Surrogate-model predictions

At the estimated HSE06 level, the 1NN complex of the Ba_Al substitutional defect with Ga substituting for Al in theta-Al2O3 in C2/m shows a neutral-state association energy of 0.1 eV.
According to ML-predicted HSE06, Ca_Si bound to a nearest-neighbour Si vacancy, q = +2 in SiC in F-43m (3C) has an energy barrier for diffusion (excluding formation) of 5.93 eV.
According to surrogate HSE06, W substituting for Ga adjacent to a single I atom replacing N in wurtzite GaN in P63mc has a binding energy (positive if they attract) (I_N(0) + W_Ga(+1) → I_N–W_Ga(+1)) of 0.93 eV.
At the ML-estimated HSE06 level, a complex of titanium substituting for indium and tungsten substituting for indium in c-In2O3 (remark: shallow levels aren't counted) shows a +4/+3 ionization level above the VBM of 2.37 eV.
According to estimated HSE06, N at a Te site beside As in place of one Zn atom in zinc-blende ZnTe has a binding energy of the complex formed via As_Zn(+1) + N_Te(-1) → As_Zn–N_Te(0) of 0.85 eV.
According to ML-estimated HSE06, a complex of substitutional Be on the Si site and Se substituting for O at nearest-neighbour separation in α-quartz SiO2 has a fixed-charge binding energy for Be_Si(-2) + Se_O(0) → Be_Si–Se_O(-2) of 0.69 eV.
At the estimated HSE06 level, In on the Zr sublattice and one Ba atom in place of a host Zr atom side by side in m-ZrO2 shows a neutral-state association energy of 1.06 eV.
According to surrogate HSE06, S_i carrying total charge 0 in YOF in R-3m (rhombohedral) has a long-range migration barrier of 1.15 eV.
According to ML-HSE06, As on P's site next to Ta on In's site in zinc-blende InP in F-43m has a binding energy of the complex formed via As_P(0) + Ta_In(+2) → As_P–Ta_In(+2) of 0.04 eV.
At the ML-estimated r2SCAN level, W_Sc bound to a nearest-neighbour Sc vacancy, q = 0 in bixbyite Sc2O3 shows a diffusion barrier of 3.25 eV.
At the ML-predicted HSE06 level, the Sn-on-Sr substitution in the first coordination shell of substitutional Sc on the Sr site in tetragonal SrTiO3 shows a pair binding energy at total charge +3 of 0.06 eV.
At the ML-predicted HSE06 level, a nearest-neighbor pair of a Cu atom at an interstitial site and a K_Hf substitution in baddeleyite-type HfO2 shows a binding energy, neutral complex from neutral partners of 6 eV.